Machine-learning estimates (not calculations)

ML-r2SCAN run on LiBa4B3N6 (Im-3m) finished: electronic permittivity by r2SCAN = 4.22
ML-r²SCAN and r²SCAN+rVV10 run on Ga4B2As2SeS3 (P-1) finished: electronic permittivity = 7.34
ML-r2SCAN run on AsO₃Sb (Pmn2₁) finished: electronic permittivity by r2SCAN = 4.02
ML-r²SCAN and r²SCAN+rVV10 run on AgInMg₂Se₄ (I4̄2m) finished: electronic permittivity = 5.56
ML-r2SCAN run on Al₂Ge₄O₁₁ (P1̄) finished: electronic permittivity = 2.86
ML-r2SCAN run on GdYH2O2 (I-42d) finished: electronic permittivity = 4.55
ML-HSE06 run on Ba₂NbO₆Rh (P6₃/mmc) finished: electronic permittivity = 5.33
ML-r2SCAN run on As₃LiSn₂ (Cc) finished: electronic permittivity by r2SCAN = 12.0
ML-r2SCAN run on CeThO4 (P4/mmm) finished: electronic permittivity by r2SCAN = 5.78
ML-HSE06 run on AgCl₈GaMg₂ (Cmmm) finished: electronic permittivity = 3.09
ML-r2SCAN run on AsBiO₄ (C2/c) finished: electronic permittivity by r2SCAN = 4.63
ML-HSE06 run on Cl₃Pm (P6₃/mmc) finished: electronic permittivity = 3.47
ML-r²SCAN and r²SCAN+rVV10 run on AgRb₂Se₄V (Fddd) finished: electronic permittivity = 5.02
ML-r2SCAN run on AgGaSSe (Cc) finished: electronic permittivity by r2SCAN = 6.99
ML-HSE06 run on BaZn(OH)₄·H₂O (P1̄) finished: electronic permittivity = 2.51
ML-r2SCAN run on Ca₃Mg₂O₈Sr₃ (P1̄) finished: electronic permittivity by r2SCAN = 3.45
ML-HSE06 run on GeMo₂O₅ (C2/c) finished: electronic permittivity = 5.14
ML-HSE06 run on CdMg₂N₂ (P3m1) finished: electronic permittivity = 6.35
ML-r²SCAN and r²SCAN+rVV10 run on K3Tm5Cl2O10 (I41/a) finished: electronic permittivity = 3.38
ML-r²SCAN and r²SCAN+rVV10 run on BiLaSe₃ (Cmcm) finished: electronic permittivity = 11.7
ML-HSEsol run on S₃SeZn₄ (Pmn2₁) finished: electronic permittivity = 5.40
ML-r2SCAN run on Cl₂I₄Mg₃O₁₈ (P2₁) finished: electronic permittivity by r2SCAN = 3.13
ML-r2SCAN run on Ba₃Ca₃PbS₇ (Pm3̄m) finished: electronic permittivity by r2SCAN = 5.42
ML-r2SCAN run on AuGa₃In₂S₉ (Pmn2₁) finished: electronic permittivity = 5.98